Estimates for ideal, clean interfaces

| Formula | Functional | W_sep [J m⁻²] |
|---|---|---|
| orthorhombic BaPd(010) on top of CsCl-type ErMg(110) | ML-predicted r²SCAN+rVV10 | 1.15 |
| Fm-3m GeTe(110) on P21/m ZrS3(001) | ML-predicted r²SCAN+rVV10 | 0.3 |